Values estimated by a neural network for materials that may not exist

crystal, symmetry, case, functional, remark, result
trigonal MgSiN2(11-20) surface, "P3m1, trigonal", -, ML-r2SCAN meta-GGA, -, VBM depth below vacuum 4.6 eV
trigonal Au4AsCl, "P-3, trigonal", -, ML-r2SCAN+rVV10, -, predicted energy band gap 0.0 eV
amorphous B23Co58Fe19, -, -, ML-r2SCAN meta-GGA, a learned potential made the glass, mass density (ρ) 8.0 g cm⁻³
amorphous Al24Sb35Se41, -, -, ML-r2SCAN with HSE06's shift, a learned potential made the glass; this method failed a lab check, predicted E_g (Tauc) 1.0 eV
amorphous Mg44Tl36Sn12Hf8 oxide, -, -, ML-r2SCAN+rVV10, a learned potential made the glass, modulus of elasticity 71 GPa
GaAlF6, R-3, Si on Ga's site, ML-r2SCAN with HSE06 band edges, further charges may be stable, trap level E_t − E_v (+/0) 7.5 eV
bilayer Pt2TaS2, -, -, ML-r2SCAN+rVV10, this method failed a lab check, work of separation 0.42 J m-2
rhombohedral Mo19S32(0001) surface, "R3m, rhombohedral", -, ML-r2SCAN+rVV10, -, surface formation energy 0.2 J m-2
monoclinic RbCu3Te2, "C2/m, monoclinic", -, ML-r2SCAN meta-GGA, -, average electron effective mass 0.23 m0
LiTaO3(11−20) covered by Mo(110), -, -, ML-r2SCAN+rVV10 with HSE06 band edges, -, φ_Bn 1.2 eV
"junction between LaScO3 and CaxPb1−xZrO3 (x = 0.5), coherently strained to (001)-oriented BiScO3", -, -, an ML model of a dielectric-dependent hybrid + spin-orbit coupling, this method failed a lab check, ΔE_c (Ca0.5Pb0.5ZrO3 relative to LaScO3) -0.9 eV
Ni3PtN, Pm-3m, (110) surface, ML-r2SCAN meta-GGA, -, surface formation energy 2.0 J m-2